Surrogate-model predictions

| formula | symmetry | case | theory | result |
|---|---|---|---|---|
| θ-aluminium oxide | C2/m | complex formed by a vanadium interstitial defect and a Na interstitial defect | ML-HSE06 | binding energy (isolated defects minus complex) for Na(i)[+1] + vanadium(i)[0] ⇌ (Na(i)–vanadium(i))[+1] 0.36 eV |
| quartz (SiO2) | P3221 | 1NN complex of Zr occupying one Si site with an interstitial Fe atom | estimated HSE06 | binding energy (positive if they attract) (between neutral defects) 0.5 eV |
| zinc-blende GaAs | - | O on As's site next to Se on As's site | ML-HSE06 | binding energy, neutral complex from neutral partners 1.16 eV |
| bixbyite Sc2O3 | - | single Sb atom replacing Sc with the V_Sc defect as its nearest neighbour | ML-predicted HSE06 | Fermi-level-dependent binding energy at the conduction band's bottom -0.89 eV |
| zinc-blende BAs | - | Ga_B-Mo_B complex | ML-estimated HSE06 | reaction energy gain for Ga_B(0) + Mo_B(+3) → Ga_B–Mo_B(+3) -0.06 eV |
| monoclinic ZrO2 | P21/c | In at a Zr site next to a Fe_i interstitial | ML-estimated HSE06 | complex binding energy with E_F at the conduction band's bottom 0.16 eV |
| wurtzite AlN | P63mc | nearest-neighbor pair of Y replacing an Al atom and Nb substituting for Al | ML-predicted HSE06 | binding energy with the Fermi level at the conduction band's bottom 0.54 eV |
| 2H-WS2 | P63/mmc | substitutional Ti on the W site and Si substituting for W side by side | ML-estimated HSE06 | complex binding energy with E_F at mid-gap -0.23 eV |
| rutile SnO2 | - | single Sb atom replacing Sn next to a single Ti atom replacing Sn | ML-estimated HSE06 | binding energy (positive if they attract) (Sb_Sn(+1) + Ti_Sn(0) → Sb_Sn–Ti_Sn(+1)) 0.08 eV |
| antiferrodistortive SrTiO3 | - | nearest-neighbour configuration of the Ca-on-Sr substitution and Li occupying one Sr site | surrogate HSE06 | binding energy of the neutral pair -0.11 eV |
| diamond cubic Si | Fd-3m | nearest-neighbor pair of F replacing a Si atom and B replacing a Si atom | ML-predicted HSE06 | binding energy (positive if they attract) (B_Si(-1) + F_Si(+1) → B_Si–F_Si(0)) 0.91 eV |
| monoclinic HfO2 | - | one S atom in place of a host O atom adjacent to substitutional Na on the Hf site | ML-HSE06 | binding energy (Fermi level at the host's own trapped hole's level) 3.01 eV |